Within ML-HSE06+SOC, the interface of In$_{0.6875}$Ga$_{0.3125}$As$_{0.5}$P$_{0.5}$ with gallium arsenide on a (001) In$_{0.25}$Al$_{0.75}$As substrate (remark: this method failed a lab check) is found to have a ΔE$_{v}$ (In$_{0.6875}$Ga$_{0.3125}$As$_{0.5}$P$_{0.5}$ relative to GaAs) of -0.21 eV.

Within ML-HSE06+SOC, the interface of In$_{0.875}$Al$_{0.125}$As$_{0.6875}$P$_{0.3125}$ with In$_{0.625}$Al$_{0.375}$As$_{0.75}$P$_{0.25}$ on a (001) In$_{0.125}$Ga$_{0.875}$As substrate (remark: this method failed a lab check) is found to have a ΔE$_{v}$ (In$_{0.875}$Al$_{0.125}$As$_{0.6875}$P$_{0.3125}$ relative to In$_{0.625}$Al$_{0.375}$As$_{0.75}$P$_{0.25}$) of 0.17 eV.

AlP/AlAs0.4375P0.5625 on GaAs(001) was studied in ML-HSE06+SOC (remark: this method failed a lab check), where its ΔE$_{v}$ (AlP relative to AlAs$_{0.4375}$P$_{0.5625}$) equals -0.16 eV.

the interface of GaAs$_{0.8125}$P$_{0.1875}$ with In$_{0.25}$Ga$_{0.75}$P on a (110) GaAs$_{0.25}$P$_{0.75}$ substrate was studied in ML-HSE06+SOC (remark: this method failed a lab check), where its ΔE$_{v}$ (GaAs$_{0.8125}$P$_{0.1875}$ relative to In$_{0.25}$Ga$_{0.75}$P) equals 0.48 eV.